# Values estimated by a neural network for possibly hypothetical materials

When the (001) surface of RbNbO(SO₄)₂ (space group Pnma, orthorhombic) is calculated with ML-r²SCAN, the ionization potential is 7.71 eV. When the (110) surface of MgSiO₃ (space group C2/c, monoclinic) is calculated with ML-r2SCAN+U, the ionization potential is 7.44 eV. We ran ML-r²SCAN on the (102) surface of AgCu₃Br₄ (space group I4̄2m, tetragonal) and found that its ionization potential is 5.20 eV. When the (0001) surface of K₆Sb₃PbAu₃S₁₄ (space group P1̄, triclinic) is calculated with ML-r2SCAN+rVV10, the ionization potential is 4.83 eV. We ran ML-r²SCAN on the (133̄) surface of InAs₃O₉ (space group Cc, monoclinic) and found that its ionization potential is 7.84 eV. We ran ML-r²SCAN on the (111) surface of Tl₂MgMnF₆ (space group Fm3̄m, cubic) and found that its ionization potential is 4.85 eV. When the (10-14) surface of SrHfN2 (space group R-3m) is calculated with ML-r2SCAN+rVV10, the ionization potential is 2.93 eV. When the (0001) surface of PrHo₂V₃O₁₂ (space group R3m, rhombohedral) is calculated with ML-r²SCAN (remark: 4f levels left out), the ionization potential is 6.48 eV.